Estimates for ideal, clean interfaces

MoGe2 (001) deposited on SnO2 (110) was studied in ML-predicted r2SCAN+rVV10 (remark: this method failed a lab check: work of separation), where its work of separation equals 1.98 J/m^2. Within ML-predicted r2SCAN+rVV10, NbRh3 (110) deposited on YCrO3 (001) (remark: this method failed a lab check: work of separation) is found to have a work of separation of 2.79 J/m^2. PtIn2 (111) deposited on CoS2 (100) was studied in ML-predicted r2SCAN+rVV10, where its work of separation equals 1.01 J/m^2. PrMg2 (100) deposited on TiB (001) was studied in ML-predicted r2SCAN+rVV10, where its work of separation equals 3.6 J/m^2. TiAl (001) deposited on Te2SO7 (010) was studied in ML-predicted r2SCAN+rVV10 (remark: this method failed a lab check: work of separation), where its work of separation equals 1.3 J/m^2. Pm-3m LaPb3(110) on Fm-3m Co2MnSn(100) was studied in ML-predicted r2SCAN+rVV10, where its work of separation equals 2.47 J/m^2. Within ML-predicted r2SCAN+rVV10, CuInTe2 (001) deposited on PtAs2 (110) is found to have a work of separation of 1.31 J/m^2. Within ML-predicted r2SCAN+rVV10, V3S (110) deposited on FeRh (100) is found to have a work of separation of 3.78 J/m^2. Within ML-predicted r2SCAN+rVV10, InSe (0001) (P6_3/mmc) deposited on InS (010) is found to have a work of separation of 0.21 J/m^2. Within ML-predicted r2SCAN+rVV10, the Pb (001)–Al-terminated Ti2AlC (0001) interface (remark: this method has passed no lab check, and failed one on pairs that react) is found to have a work of separation of 1.16 J/m^2. Within ML-predicted r2SCAN+rVV10, Ni2In3 (10-10) deposited on BaO2 (110) (remark: this method failed a lab check: work of separation) is found to have a work of separation of 0.73 J/m^2. Cu3Ge (001) deposited on TiSe (10-10) was studied in ML-predicted r2SCAN+rVV10, where its work of separation equals 1.13 J/m^2. AlB2-type YSi2 (10-11) deposited on Ag (111) was studied in ML-predicted r2SCAN+rVV10, where its work of separation equals 1.69 J/m^2. Within ML-predicted r2SCAN+rVV10, In (110) deposited on NiTe2 (0001) is found to have a work of separation of 0.73 J/m^2. Within ML-predicted r2SCAN+rVV10, I4/mmm SnF4(001) on Pnma PbCl2(100) is found to have a work of separation of 0.21 J/m^2. Within ML-predicted r2SCAN+rVV10, Al(111) on Sr-ended SrZrO3(010) (orthorhombic perovskite structure) (remark: this method failed a lab check: a work of adhesion's change between two substrates) is found to have a work of separation of 1.11 J/m^2. CoSi2 (111) deposited on Cu2SiSe3 (010) was studied in ML-predicted r2SCAN+rVV10 (remark: this method failed a lab check: work of separation), where its work of separation equals 1.23 J/m^2. Within ML-predicted r2SCAN+rVV10, PaN (111) deposited on CaMg2Sb2 (0001) (remark: this method failed a lab check: work of separation) is found to have a work of separation of 1.47 J/m^2. Pt (111) deposited on BeSiN2 (100) was studied in ML-predicted r2SCAN+rVV10 (remark: this method failed a lab check: work of separation), where its work of separation equals 3.09 J/m^2. Within ML-predicted r2SCAN+rVV10, PaAs (100) deposited on RbDyO2 (10-11) (remark: this method failed a lab check: work of separation) is found to have a work of separation of 1.32 J/m^2. Within ML-predicted r2SCAN+rVV10, Ni3Sn4 (100) deposited on ZrSi (111) is found to have a work of separation of 3.05 J/m^2. Pd(111) on MoSi2(110) (molybdenum disilicide structure) was studied in ML-predicted r2SCAN+rVV10 (remark: this method has passed no lab check, and failed one on pairs that react), where its work of separation equals 4.16 J/m^2. Within ML-predicted r2SCAN+rVV10, ZrIr3 (100) deposited on HgCdTe2 (001) [zincblende (100)] (remark: this method failed a lab check: work of separation) is found to have a work of separation of 2.49 J/m^2. RuAl (110) deposited on CaCN2 (01-12) was studied in ML-predicted r2SCAN+rVV10 (remark: this method failed a lab check: work of separation), where its work of separation equals 0.92 J/m^2.